Predictions of a model fitted to DFT for materials that may not exist.

## amorphous La55Sc32Si13 oxide
an ML model of a learned potential results
density: 5.14 g/cc

## amorphous silicon strontium oxide (Si0.88Sr0.12O1.88)
an ML model of a learned potential results
density: 2.48 g/cc

## amorphous Te-As-Si (14 at.% As and 12 at.% Si, balance Te)
an ML model of a learned potential results
density: 5.15 g/cc

## amorphous Se-Ge-Sb (26 at.% Ge and 13 at.% Sb, balance Se)
an ML model of a learned potential results
density: 4.54 g/cc

## amorphous SiAlScTaON (15.8 at.% Si, 15.5 at.% Al, 3.7 at.% Sc, 1.8 at.% Ta, 59.4 at.% O and 3.8 at.% N)
an ML model of a learned potential results
density: 2.98 g/cc

## amorphous aluminum yttrium scandium oxide (Al0.72Y0.24Sc0.04O1.5)
an ML model of a learned potential results
density: 3.60 g/cc

## amorphous silicon yttrium scandium oxide (Y/(Si+Y+Sc) = 0.18, Sc/(Si+Y+Sc) = 0.14)
an ML model of a learned potential results
density: 2.92 g/cc

## amorphous Sb92Sr8 oxide
an ML model of a learned potential results
density: 4.41 g/cc

## amorphous GeTiScON (31.8 at.% Ge, 2.1 at.% Ti, 1.8 at.% Sc, 51.4 at.% O and 12.8 at.% N)
an ML model of a learned potential results
density: 3.66 g/cc

## amorphous Te39As11Si6Se44
an ML model of a learned potential results
density: 4.69 g/cc

## amorphous Te-Ga-Si-Se (20 at.% Ga, 19 at.% Si and 15 at.% Se, balance Te)
an ML model of a learned potential results
density: 4.42 g/cc

## amorphous Te-S-Sb (32 at.% S and 4 at.% Sb, balance Te)
an ML model of a learned potential results
density: 5.05 g/cc

## amorphous Te-Se-Ga-Si (33 at.% Se, 17 at.% Ga and 10 at.% Si, balance Te)
an ML model of a learned potential results
density: 4.63 g/cc

## amorphous As17Ge26Se57
an ML model of a learned potential results
density: 4.21 g/cc

## amorphous Sb26Ge25Se30Te19
an ML model of a learned potential results
density: 5.29 g/cc

## amorphous Sb oxynitride with 27% N
an ML model of a learned potential results
density: 5.08 g/cc

## amorphous Ge34Si13Se37Te16
an ML model of a learned potential results
density: 4.37 g/cc

## amorphous Te-Si (28 at.% Si, balance Te)
an ML model of a learned potential results
density: 4.42 g/cc

## amorphous SiYON (26.7 at.% Si, 10.9 at.% Y, 47.4 at.% O and 15 at.% N)
an ML model of a learned potential results
density: 3.37 g/cc

## amorphous GeSi3
an ML model of a learned potential results
density: 4.07 g/cc

## amorphous GeSrMgON (24.5 at.% Ge, 11.4 at.% Sr, 4.9 at.% Mg, 46.7 at.% O and 12.4 at.% N)
an ML model of a learned potential results
density: 4.03 g/cc

## amorphous LaYSiON (22.7 at.% La, 12 at.% Y, 6.6 at.% Si, 45.8 at.% O and 12.9 at.% N)
an ML model of a learned potential results
density: 5.40 g/cc

## amorphous S-Ga-Ge (15 at.% Ga and 9 at.% Ge, balance S)
an ML model of a learned potential results
density: 2.52 g/cc

## amorphous SiTiLaMgON (14.8 at.% Si, 14.8 at.% Ti, 5.9 at.% La, 1.5 at.% Mg, 49 at.% O and 13.8 at.% N)
an ML model of a learned potential results
density: 4.01 g/cc